Machine-learning estimates, not calculations

ML-r2SCAN+rVV10 gives Fm-3m BaS(100) on R-3m RbDyO2(0001) an ideal work of separation (W_sep) of 0.17 J/m^2.

ML-r2SCAN+rVV10 predicts that I4/mmm NbGa3(001) on Fd-3m PrPt2(100) has an ideal work of separation (W_sep) of 3.32 J/m^2.

ML-r2SCAN+rVV10 predicts that P63/mmc Ru(10-11) on Pm-3m Ca3SnO(110) (remark: this method failed a lab check: work of separation) has an ideal work of separation (W_sep) of 1.96 J/m^2.

ML-r2SCAN+rVV10 gives orthorhombic Ni2Si(100) grown on cubic CdF2(110) (remark: this method failed a lab check: work of separation) an ideal work of separation (W_sep) of 1.25 J/m^2.

ML-r2SCAN+rVV10 predicts that rhombohedral NiS(02-21) grown on rhombohedral Bi2GeTe4(0001) (remark: this method failed a lab check: work of separation) has an ideal work of separation (W_sep) of 0.34 J/m^2.

ML-r2SCAN+rVV10 predicts that monoclinic Ir4Si5(001) grown on cubic GaSb(110) (remark: this method failed a lab check: work of separation) has an ideal work of separation (W_sep) of 1.57 J/m^2.

ML-r2SCAN+rVV10 predicts that hexagonal Co(0001) grown on hexagonal SrAgP(0001) (remark: this method failed a lab check: work of separation) has an ideal work of separation (W_sep) of 2.26 J/m^2.

ML-r2SCAN+rVV10 gives MgCu2-type HfMo2(100) grown on hexagonal Hf5Si3(10-10) an ideal work of separation (W_sep) of 4.39 J/m^2.

ML-r2SCAN+rVV10 gives C2/m Ni3Sn4(001) on Pm-3m NbO(100) an ideal work of separation (W_sep) of 2.83 J/m^2.

ML-r2SCAN+rVV10 predicts that P-3m1 CaZn2P2(0001) on Pbam Pb3O4(100) has an ideal work of separation (W_sep) of 0.75 J/m^2.

ML-r2SCAN+rVV10 predicts that Li(110) on LaScO3(100) (orthorhombic perovskite structure) (remark: this method failed a lab check: a work of adhesion's change between two substrates) has a separation work of 1.19 J/m^2.

ML-r2SCAN+rVV10 gives cubic MnS(100) grown on B1 KF(100) an ideal work of separation (W_sep) of 0.68 J/m^2.

ML-r2SCAN+rVV10 gives Al3Sc(111) deposited on YSi(010) (remark: this method has passed no lab check, and failed one on pairs that react) a separation work of 1.81 J/m^2.

ML-r2SCAN+rVV10 gives NiAl(110) deposited on WO2(111) (remark: this method has passed no lab check, and failed one on pairs that react) a separation work of 1.96 J/m^2.

ML-r2SCAN+rVV10 gives cubic Ca(111) grown on MgCu2-type ZrW2(111) an ideal work of separation (W_sep) of 2.43 J/m^2.

ML-r2SCAN+rVV10 predicts that R32 Ni3S2(10-11) on I4/mcm Cr5B3(101) has an ideal work of separation (W_sep) of 3.35 J/m^2.